None of the values below was calculated or measured; each is a machine-learned estimate of what the named method would yield. Some random noise has been added.

Question: For interstitial Mn at the interface that Ge(001) forms with Y5Si3 (remark: an idealized interface), what is the segregation energy (dopant energy at the best interface site minus that inside the semiconductor) in ML-r2SCAN? Answer: about -2.9 eV.
If you need the segregation energy for the C-on-Si substitution at the plane of contact between Pd (fcc) and SiGe(110) (remark: an idealized interface), ML-r2SCAN gives about -0.7 eV.
Checked the ML-r2SCAN dopant segregation energy for an extra Nb atom between lattice sites where ScGa3 (relaxed from COD 1523115) meets Si(110) (remark: an idealized interface) and got about -1.8 eV.
Within the ML-HSE06 approximation, the pairing energy (isolated neutral defects minus neutral pair, positive if bound) for the 1NN complex of an empty Se lattice site with the Te-on-Se substitution in monolayer MoSe2 takes the value 0.3 eV.
For the bulk-to-interface transfer energy (dopant energy at the best interface site minus that in the semiconductor) of one Ti atom in an interstitial position at the interface of CuAl (relaxed from COD 9017528) on Si(111) (remark: an idealized interface), ML-r2SCAN yields -2.0 eV.
Checked the ML-r2SCAN relaxed interfacial work of separation for Bi(0001) on MnP-type PtSi(111) with 9.8 Al atoms per square nanometre trapped beneath the film (remark: not checked against measurements) and got 0.6 J/m².
ML-HSE06 | P occupying one O site and the Cl interstitial in adjacent positions in the Al2O3 (C2/m) lattice | neutral-pair binding energy (positive when the pair is more stable than its separate neutral parts) | about 1.27 eV
The ML-HSE06 number for the association energy (energy released on pairing, with all species neutral) of a pair of adjacent defects in ZnSe (F-43m) comprising P occupying one Se site and the Co_Zn substitutional defect is 2.91 eV.
The ML-r2SCAN value of the relaxed work of adhesion for an interface holding Ti at 0.95 monolayer coverage between W(110) and WC-ended W2C(110) (ζ-Fe2N structure) (remark: not checked against measurements) is 4.44 J/m².
We report the ML-HSE06 neutral-state binding energy for the Mn_Si substitutional defect and the Pt_i defect side by side in silicon as about 3.4 eV.
